crystal	space group	method	hole density-of-states effective mass [m₀]
Li6FeS4	P42/nmc, No. 137	ML-r2SCAN+U	6.8
InO(OH)	R3m	ML-r2SCAN+U+rVV10	8.7
ordered In0.5Ga0.5F3	Fm-3m, No. 225	ML-DFT-r2SCAN	16.4
ZnMoF6	R-3, No. 148	ML-DFT-r2SCAN	15.5
SnHfF6	P-1, No. 2	ML-r2SCAN+U	3.86
ordered Ba0.4Sr0.6Ag2SnSe4	I222, No. 23	ML-DFT-r2SCAN	0.43
C10H11CdNO8	P-1, No. 2	ML-r2SCAN+rVV10	8.4
lead(II) tellurite	P-3, No. 147	ML-DFT-r2SCAN	3.27
Sr3As2Te2S4	R-3m, No. 166	ML-r2SCAN+rVV10	2.40
KLiMgSe2	P3m1	ML-DFT-r2SCAN	3.10
zirconium(IV) fluoride	C2/c, No. 15	ML-DFT-r2SCAN	8.6
C16H15N3OPt	P-1, No. 2	ML-r2SCAN+rVV10	8.4
Al3CrS6	R3, No. 146	ML-DFT-r2SCAN	3.65
Rb2Ba3Ag2Sb2S10	C2/m, No. 12	ML-r2SCAN+rVV10	2.49
Sr2P2O7	Cmc21	ML-DFT-r2SCAN	7.2
K7Sr4Pu4InO24	P1, No. 1	ML-DFT-r2SCAN	8.7